* ordered K₀.₅Li₁.₅Se [Cmc2₁]: ML-DFT-r2SCAN formation energy -1.37 eV per atom